Estimates, from a fitted model

Each compound, then its ML-estimated volume per atom [Å³]
Cs3AlO3: 22.8
KP2: 27.4
Y4TiHf2O9F6: 12.83
Ag4F6Hg: 15.18
N4ZrF6: 15.68
SbBrF6: 17.59
Na2CuH12Se2O14: 9.97
Rb4MnCr5BiO19: 16.99
Ag2MnF6: 13.46
Be3V4Rb20C4N2O12: 22.8
TiPH7N2O5: 8.81
Gd3As5S12: 22.5
KBa4Sb3O12: 15.09
RbNa8In3As6: 26.1
H4SrC4SO4: 11.17
LiMn3PH6C2Se: 11.83
KGaS2 (potassium thiogallate): 24.9
K8NbP5Sn: 30.6
Zr3Se2: 21.3
K3Ni2Se11: 26.6
CoTe2Mo2O11: 13.18
F6FeKTl2 (Fm-3m): 17.48
BaNb2PbO7: 14.16
YbNd6: 34.9
Be12Ni: 8.23
MgNbFeO4: 11.30
MgZn3Rh8O16: 11.07
Ca6Li2Cr2Ru2Se17: 22.8
Ca2Hf3Mo2S3O9: 14.27
Y3ONSe2 (C2/m): 20.6
ErWFO4 (C2/m): 13.90
Tm2O2(SeN2): 14.99